Estimated by a model fitted to DFT

With ML-predicted r2SCAN+rVV10, we obtain for Fm-3m NaI(100) on P4/mbm KAlF4(001) a work of separation of 0.16 J/m2.
Calculations on a film of Sr(111) on rock salt-structured BaO(001) with ML-predicted r2SCAN+rVV10 (remark: this method failed a lab check: a work of adhesion's change between two substrates) yield a work of separation of 0.66 J/m2.